Values estimated by a neural network:

## amorphous Si44Y41Al15 oxynitride with 15% N
ML-r2SCAN+rVV10 results
remark: a learned potential made the glass
density: 3.86 g/cm³

## (HfO2)0.866(Na2O)0.07(GeO2)0.064 glass
ML-r2SCAN+rVV10 results
remark: a learned potential made the glass
density: 8.56 g/cm³

## amorphous Zr51Ta40Al9 oxide
ML-r2SCAN+rVV10 results
remark: a learned potential made the glass
density: 6.44 g/cm³

## Ge19Si18Te28Se35 glass
ML-r2SCAN+rVV10 results
remark: a learned potential made the glass
density: 4.26 g/cm³

## Ge24Se46S30 glass
ML-r2SCAN+rVV10 results
remark: a learned potential made the glass
density: 3.51 g/cm³

## (B2O3)0.294(SiO2)0.529(P2O5)0.176 glass
ML-r2SCAN+rVV10 results
remark: a learned potential made the glass
density: 2.19 g/cm³

## amorphous Ni51Zr25Hf24
ML-DFT (r2SCAN) results
remark: a learned potential made the glass
density: 9.87 g/cm³

## Co70Ta25B5 glass
ML-DFT (r2SCAN) results
remark: a learned potential made the glass
density: 11.83 g/cm³